* orthorhombic Hf3AlN (001) on cubic Sc2O3 (110): ML-r2SCAN+rVV10 with HSE06 band edges (remark: this method failed a lab check) n-type barrier height 1.09 eV
* cubic Cs (100) on top of monoclinic AlNbO4 (001): ML-r2SCAN+rVV10 (remark: this method failed a lab check) work of separation (WoS) 0.44 J m-2
* HgxCd1−xTe (x = 0.375)/CdTe interface grown on MgTe(001): ML-HSE06+SOC (remark: this method failed a lab check) conduction band offset (second layer relative to the first layer) 0.49 eV
* TiMoLi2(311) in Fm-3m: ML-DFT-r2SCAN surface energy per unit area 1.19 J m-2
* EuTi12Ir11W3 in Fm-3m: ML-DFT-r2SCAN G 100 GPa
* NbRh3(114) in I4/mmm: ML-DFT-r2SCAN E_vac − EF 4.73 eV
* RhPSe in P2_13: ML-r2SCAN+rVV10 electron effective mass m* 1.29 m_0
* Y3Sc4Pd4 in P1: ML-DFT-r2SCAN Drude plasma energy ħΩ_p 1.75 eV